Estimates for ideal, clean interfaces

TiAl (101) deposited on MoSi2 (001) by estimated r2SCAN+rVV10 (remark: this method has passed no lab check, and failed one on pairs that react) -> W_sep 3.5 J m-2
F-43m GaSb(110) on Cmcm SnSe(010) by estimated r2SCAN+rVV10 -> W_sep 0.3 J m-2
cubic HfW2 (110)/TaN (10-11) [P-62m] interface by estimated r2SCAN+rVV10 -> W_sep 4.1 J m-2
hexagonal AuSn (10-10)/hexagonal MgB2 (10-11) interface by estimated r2SCAN+rVV10 -> W_sep 1.5 J m-2